cubic Ba2BiScO6 in Fm-3m by ML-r2SCANh (remark: without LO-TO splitting) → highest Γ-point phonon frequency 719 1/cm
orthorhombic Ca5Mn2O8 in Immm by ML-DFT-HSE06 (remark: without LO-TO splitting) → highest Γ-point phonon frequency 667 1/cm
triclinic PbF4 in P-1 by ML-DFT-r2SCAN (remark: without LO-TO splitting) → highest Γ-point phonon frequency 566 1/cm
monoclinic BaBiAlSe4 in P2_1/m by ML-r2SCAN+rVV10 (remark: without LO-TO splitting) → highest Γ-point phonon frequency 398 1/cm